Estimates for ideal, clean interfaces

* I4/mmm VNi3(001) on Pm-3m NbRh3(100): estimated r2SCAN+rVV10 work of separation 5.16 J/m²
* nickel (111) on a dinickel silicide (101) substrate: estimated r2SCAN+rVV10 (remark: this method has passed no lab check, and failed one on pairs that react) work of separation 4.28 J/m²
* β-W (100) grown on cubic barium magnesium tungstate (100): estimated r2SCAN+rVV10 (remark: this method failed a lab check: work of separation) work of separation 2.37 J/m²
* fcc palladium (111) grown on rhombohedral cadmium cyanamide (01-12): estimated r2SCAN+rVV10 (remark: this method failed a lab check: work of separation) work of separation 1.24 J/m²
* antiperovskite Ti3AlC (100) grown on rhombohedral KHoS2 (10-14): estimated r2SCAN+rVV10 (remark: this method failed a lab check: work of separation) work of separation 1.73 J/m²
* monoclinic Ir4Si5 (001) grown on cubic trimolybdenum silicide (111): estimated r2SCAN+rVV10 work of separation 4.84 J/m²
* Pm-3m SmRh(100) on C2/m CoGe(110): estimated r2SCAN+rVV10 work of separation 3.82 J/m²
* R-3m PdCoO2(0001) on P63/mmc SrCuAs(0001): estimated r2SCAN+rVV10 (remark: this method failed a lab check: work of separation) work of separation 2.61 J/m²
* fcc palladium (111) grown on cubic RuGe (100): estimated r2SCAN+rVV10 (remark: this method failed a lab check: work of separation) work of separation 3.45 J/m²
* cubic Laves phase ZrW2 (100) grown on orthorhombic Ir2Si (100): estimated r2SCAN+rVV10 work of separation 6.17 J/m²
* wurtz-stannite Cu2CdSiS4 (010) grown on trigonal magnesium chloride (0001): estimated r2SCAN+rVV10 work of separation 0.21 J/m²
* tetragonal dinickel boride (101) grown on orthorhombic Ba3P4 (010): estimated r2SCAN+rVV10 (remark: this method failed a lab check: work of separation) work of separation 1.95 J/m²